Estimated by a model fitted to DFT

[surrogate HSE06] monoclinic hafnium oxide (P2₁/c, no. 14), W_Hf–W_Hf center: association energy for W_Hf′ + W_Hf× ⇌ (W_Hf–W_Hf)′ (positive = bound) = 0.29 eV
[estimated HSE06] wurtzite gallium nitride (P6₃mc, no. 186), Gaᵢ–Niᵢ center (remark: shallow levels aren't counted): transition level ε(+3/+1) measured from the VBM = 1.92 eV
[surrogate HSE06] monoclinic zirconia, Ta_Zr–Ta_Zr center: association energy for Ta_Zr• + Ta_Zr• ⇌ (Ta_Zr–Ta_Zr)•• (positive = bound) = -0.11 eV
[estimated HSE06] θ-alumina (C2/m, no. 12), Be_Al–V_O center: association energy for Be_Al′ + V_O× ⇌ (Be_Al–V_O)′ (positive = bound) = 0.22 eV
[estimated HSE06] 4H-silicon carbide (P6₃mc, no. 186), In_Si–Cᵢ center: association energy for In_Si′ + Cᵢ• ⇌ (In_Si–Cᵢ)× (positive = bound) = 0.82 eV
[ML-predicted HSE06] germanium-I, C_Ge–Sb_Ge center: association energy for C_Ge× + Sb_Ge• + 2 e⁻ ⇌ (C_Ge–Sb_Ge)′ (positive = bound) = 0.13 eV
[surrogate HSE06] 2H-aluminum nitride, C_N–Sn_Al center (remark: shallow levels aren't counted): transition level ε(0/−2) measured from the VBM = 5.26 eV
[ML-HSE06] InGaZnO₄ (IGZO) (P2/m, no. 10), Be_In–S_O center, ordered alloy structure (remark: shallow levels aren't counted): transition level ε(+3/+1) measured from the VBM = 1.22 eV
[ML-estimated HSE06] cubic diamond (carbon), S_C–Fᵢ center: association energy for S_C× + Fᵢ′ ⇌ (S_C–Fᵢ)′ (positive = bound) = 1.03 eV
[ML-estimated HSE06] quartz (silica) (P3₂21, no. 154), Ge_Si–Na_Si center: association energy for Ge_Si× + Na_Si′ ⇌ (Ge_Si–Na_Si)′ (positive = bound) = 0.49 eV
[ML-HSE06] BN (F-43m), Li on B's site next to interstitial Fe: association energy for neutral defects (positive = bound) = 6.89 eV
[ML-HSE06] C-type yttrium oxide, Ba_Y–Y_O center: association energy for Ba_Y′ + Y_O••• ⇌ (Ba_Y–Y_O)•• (positive = bound) = 1.62 eV
[ML-predicted HSE06] bixbyite indium oxide (Ia3̄, no. 206), vacancy-assisted diffusion of substitutional Re on In sites, q=+1: migration barrier = 3.31 eV
[ML-r²SCAN] ZnTe (F-43m), Pt migration by the interstitial mechanism, zinc-blende, charge +1: migration barrier = 0.46 eV
[surrogate HSE06] diamond cubic silicon, O_Si–Nᵢ center: association energy for O_Si• + Nᵢ× ⇌ (O_Si–Nᵢ)• (positive = bound) = 2.46 eV
[ML-HSE06] wurtzite zinc oxide (P6₃mc, no. 186), vacancy-assisted diffusion of substitutional N on O sites, q=-1: migration barrier = 2.79 eV
[ML-predicted HSE06] β-Ga2O3 (C2/m), Mo on Ga's site next to interstitial N (remark: shallow levels aren't counted): transition level ε(+1/0) measured from the VBM = 2.65 eV